crystal; space group; theory; remark; estimated bandgap [eV]
AgZr₂Sc₃; P4/mmm; ML-r²SCAN; -; 0.00
Ba₂Pt₄Sb₃Ga; P4̄m2; ML-r²SCAN; -; 0.00
HfTiNbSi; P42/n; ML-r²SCAN; -; 0.00
Zn₇Rh; Fm3̄m; ML-r²SCAN; -; 0.00
PtBiInBa₂; P2₁/m; ML-r²SCAN+rVV10; -; 0.00
PdFeCaGe; R3m; ML-r²SCAN; -; 0.00
AuYO₃; P2₁/m; ML-r²SCAN+rVV10; -; 1.81
WCo₆MgLa; Cm; ML-r²SCAN; -; 0.00
Al₂Pd₆P; P6̄2m; ML-r²SCAN; -; 0.00
GaSiTe₃; C2/m; ML-r²SCAN+rVV10; -; 0.68
Sn₃SmSb₃; P3m1; ML-r²SCAN+rVV10; 4f levels left out; 0.00
Lu₂Cr₂BPRu₂O₁₃; C2; ML-r²SCANh; -; 1.56
InTa₃Se₂S₅; Pmc2₁; ML-r²SCAN+rVV10; -; 0.00
Ti₂₂Sb₂O₄₉; Pmm2; ML-r²SCAN+U; -; 2.26
Mn₃MgO₄; Pm3̄m; ML-r²SCAN+U; -; 2.13
Si₂₉Te; P3m1; ML-r²SCAN; -; 0.35